Note: every value here is a machine-learned estimate of the named method's result; none was calculated or measured. Some random noise has been added.

For Cr(110) on bixbyite-type Y2O3(110) with Mn at an areal density of 8.8 nm^-2 trapped beneath the film (remark: this method failed a lab check: a work of adhesion's change between two substrates), surrogate r2SCAN+rVV10 gives the relaxed interfacial work of separation as 2.2 J/m2.
The interfacial work of separation for Cr(110) deposited over Cr at 10.4 atoms per nm² on Zr-ended SrZrO3(101) (orthorhombic perovskite structure) (remark: this method failed a lab check: a work of adhesion's change between two substrates), according to surrogate r2SCAN+rVV10, is 2.4 J/m2.
Evaluating the neutral binding energy (referenced to the two isolated neutral defects, positive if pairing is favoured) for a single Zr adatom as a nearest neighbour of an extra Ag atom on the monolayer in monolayer WS2 with surrogate HSE06 gives about 1.9 eV.
In the case of a single Cl interstitial in the first coordination shell of Y substituting for Si in Si, the binding energy (energy released when two neutral defects form a neutral pair) from surrogate HSE06 is about 2.3 eV.
For a single Sb atom replacing Si paired with the O_Ge substitutional defect at nearest-neighbour distance in SiGe, we find the surrogate HSE06 neutral-pair binding energy (positive when the pair is more stable than its separate neutral parts) to be about 1.3 eV.
Evaluating the neutral binding energy (referenced to the two isolated neutral defects, positive if pairing is favoured) for a defect pair in Ge (Fd-3m) with the H interstitial next to Al at a site normally held by Ge with surrogate HSE06 gives 1.0 eV.
When a substitutional Ga atom located at the Si(001)/amorphous Al0.6Nd0.4O1.5 boundary (remark: an idealized interface; a learned potential made the glass) is treated with surrogate r2SCAN, the segregation energy (final minus initial energy as the dopant leaves the semiconductor interior for the best interface site) is -0.1 eV.
We report the surrogate r2SCAN relaxed work of adhesion for tetragonal zirconia-type ZrO2(101) coated with Bi(0001), with Cl at an areal density of 9.5 nm^-2 at the boundary (remark: not checked against measurements) as 0.2 J/m2.
The surrogate r2SCAN result for the segregation energy (minimum dopant energy over interface sites minus its energy within the semiconductor) of Mn at an interstitial site at the interface of LaGe on Si(111) (remark: an idealized interface) is -1.7 eV.
In this work, the incremental binding energy (separate cluster and interstitial minus the combined complex, all neutral) for a vacant site bordered by three As in substitutional positions in germanium after capturing an interstitial Hf atom at the surrogate HSE06 level is 2.53 eV.
